interface between ZrAs and Si(001); ML-r2SCAN with HSE06 band edges (remark: this method failed a lab check); n-type Schottky barrier 0.26 eV
HfPd3 on ZnO(10-10); ML-r2SCAN with HSE06 band edges (remark: this method failed a lab check); n-type Schottky barrier -0.12 eV